Rough figures, taken from calculations and perturbed at random

Compound	Case	Theory	Charge-conserving binding energy for Cl_C(-1) + Sc_Si(-1) → Cl_C–Sc_Si(-2) [eV]
4H-SiC	Cl_C-Sc_Si complex	approximate HSE06	0.51